Estimated by a model fitted to DFT

Formula  Method  Remark  Result
CuAu(101) on HfC(110) (rock salt structure)  ML-r2SCAN+rVV10  this method has passed no lab check, and failed one on pairs that react  ideal work of separation (W_sep) 3.64 J/m2
CsBr (110) (Pm-3m) on CuGaO2 (01-12) (R-3m)  ML-r2SCAN+rVV10  -  separation work 0.57 J/m2
P4/mmm TiAlN2(001) [rock salt (100)] on I-42d AgAlTe2(103)  ML-r2SCAN+rVV10  this method failed a lab check: work of separation  separation work 1.05 J/m2
YbSi2 (11-20) (P6/mmm) on LiPd (0001) (P-6m2)  ML-r2SCAN+rVV10  -  separation work 3.03 J/m2
TiB2 (0001) (P6/mmm) on MgSiAs2 (100) (I-42d)  ML-r2SCAN+rVV10  this method failed a lab check: work of separation  separation work 3.72 J/m2
FeRh (111) (Pm-3m) on YCu5 (0001) (P6/mmm)  ML-r2SCAN+rVV10  -  separation work 3.37 J/m2
LaS (100) (Fm-3m) on PaN (111) (Fm-3m)  ML-r2SCAN+rVV10  -  separation work 1.7 J/m2
NiAl (110) (Pm-3m) on Lu (10-10) (P63/mmc)  ML-r2SCAN+rVV10  -  separation work 3.08 J/m2